Machine-learning estimates, not calculations

crystal, symmetry, system, theory, remark, result
beta-gallia, -, Gaᵢ-Niᵢ associate, ML-estimated HSE06, -, "complex binding energy (Fermi level at the host's own trapped hole's level, > 0 is attractive) -1.7 eV"
wurtzite aluminium nitride, "P6₃mc, hexagonal", Ag_{Al}-C_{N} associate, ML-estimated HSE06, -, "complex binding energy (Ag_{Al}′′ + C_{N}′ → (Ag_{Al}-C_{N})′′′, > 0 is attractive) -1.29 eV"
wurtzite GaN, P63mc, S on N's site next to Sr on Ga's site, estimated HSE06, -, "complex binding energy (EF = Ev + Eg/2, > 0 is attractive) 0.39 eV"
4H-carborundum, "P6₃mc, hexagonal", "Hfᵢ migration, +1 charge state", ML-predicted r2SCAN, -, migration barrier 2.26 eV
zinc-blende gallium monoarsenide, -, C_{As}-Kᵢ associate, estimated HSE06, -, "complex binding energy (C_{As}′ + Kᵢ• → (C_{As}-Kᵢ)×, > 0 is attractive) 0.31 eV"
β-trisilicon tetranitride, -, Sn_{Si}-Beᵢ associate, ML-HSE06, -, "complex binding energy (EF = Ev + Eg/2, > 0 is attractive) 1.18 eV"
zinc-blende Si₀.₅Ge₀.₅, "F-43m, cubic", "Mn_{Ge}-Va_{Ge} associate, alloy with ordered site occupancy", ML-HSE06, shallow levels aren't counted, trap level Et − Ev (+/0) 0.04 eV
monoclinic zirconium oxide, "P2₁/c, monoclinic", Ca_{Zr}-Oᵢ associate, surrogate HSE06, shallow levels aren't counted, trap level Et − Ev (0/2-) 1.7 eV
MgO, Fm-3m, "K migration by the vacancy mechanism, rock-salt, on Mg's site, paired with a vacancy of Mg, charge -3", ML-r2SCAN, -, migration barrier 2.32 eV
carbon, "Fd-3m, cubic", Al_{C}-Mnᵢ associate, estimated HSE06, shallow levels aren't counted, trap level Et − Ev (+/0) 3.06 eV
m-hafnium dioxide, -, F_{O}-Liᵢ associate, ML-HSE06, shallow levels aren't counted, trap level Et − Ev (2+/0) 5.02 eV
elemental silicon-I, -, Sb_{Si}-Crᵢ associate, ML-predicted HSE06, -, "complex binding energy (Sb_{Si}• + Crᵢ• → (Sb_{Si}-Crᵢ)••, > 0 is attractive) -0.36 eV"
HfSiO4, I41/amd, Ag on Hf's site next to Lu on Si's site, ML-estimated HSE06, -, "complex binding energy (Ag_{Hf}′ + Lu_{Si}′ → (Ag_{Hf}-Lu_{Si})′′, > 0 is attractive) 0.65 eV"
fluorite calcium difluoride, -, P_{F}-S_{F} associate, surrogate HSE06, shallow levels aren't counted, trap level Et − Ev (-/2-) 6.5 eV
diamond-cubic germanium, -, Cu_{Ge}-Cuᵢ associate, ML-HSE06, -, "complex binding energy (p-type limit, EF = Ev, > 0 is attractive) 0.8 eV"
rutile tin(IV) oxide, "P4₂/mnm, tetragonal", "migration of the W_{Sn}–Va_{Sn} pair, -3 charge state", estimated r2SCAN, -, migration barrier 3.7 eV
cuprite dicopper oxide, "Pn-3m, cubic", "Alᵢ migration, +3 charge state", ML-r2SCAN, -, migration barrier 0.71 eV
cubic scandium(III) oxide, "Ia-3, cubic", I_{O}-Va_{Sc} associate, ML-estimated HSE06, shallow levels aren't counted, trap level Et − Ev (+/0) 1.5 eV
GaP, F-43m, "Co migration by the interstitial mechanism, zinc-blende, charge +3", estimated HSE06, -, migration barrier 1.33 eV
theta-Al2O3, C2/m, Sb on Al's site next to a vacancy of O, ML-predicted HSE06, -, "complex binding energy (Sb_{Al}′′ + Va_{O}× → (Sb_{Al}-Va_{O})′′, > 0 is attractive) 2.76 eV"
cubic yttrium(III) oxide, -, S_{O}-Beᵢ associate, surrogate HSE06, shallow levels aren't counted, trap depth Ec − Et (2+/0) 1.36 eV
antiferrodistortive strontium titanium oxide, -, Ni_{Sr}-Va_{Sr} associate, ML-estimated HSE06, shallow levels aren't counted, trap depth Ec − Et (0/2-) 2.72 eV
InGaZnO4, P2/m, "Si on Ga's site next to a vacancy of In, an ordered alloy", ML-estimated HSE06, shallow levels aren't counted, trap level Et − Ev (2+/+) 0.03 eV
quartz (silicon(IV) oxide), "P3₂21, trigonal", Ag_{Si}-Cuᵢ associate, surrogate HSE06, -, "complex binding energy (Ag_{Si}′′′ + Cuᵢ′ → (Ag_{Si}-Cuᵢ)′′′′, > 0 is attractive) 0.06 eV"
Si2N2O, Cmc21, "Cd migration by the interstitial mechanism, orthorhombic, charge 0", ML-r2SCAN, -, migration barrier 0.61 eV
h-boron nitride, -, C_{B}-Niᵢ associate, estimated HSE06, -, "complex binding energy (neutral defects, > 0 is attractive) 1.02 eV"
ordered Hf₀.₅Zr₀.₅O₂, "Pc, monoclinic", "B_{Hf}-W_{Zr} associate, alloy with ordered site occupancy", estimated HSE06, -, "complex binding energy (B_{Hf}′ + W_{Zr}′ → (B_{Hf}-W_{Zr})′′, > 0 is attractive) 0.21 eV"
zincite (zinc monoxide), -, Al_{Zn}-Mo_{Zn} associate, estimated HSE06, shallow levels aren't counted, trap depth Ec − Et (3+/2+) 1.13 eV
zinc-blende aluminium arsenide, -, As_{Al}-Sc_{Al} associate, ML-HSE06, shallow levels aren't counted, trap level Et − Ev (+/0) 1.07 eV
zinc-blende boron monoarsenide, "F-43m, cubic", "Moᵢ migration, +3 charge state", estimated r2SCAN, -, migration barrier 2.6 eV
zinc-blende indium monophosphide, "F-43m, cubic", La_{In}-Nᵢ associate, surrogate HSE06, shallow levels aren't counted, trap level Et − Ev (+/0) 0.56 eV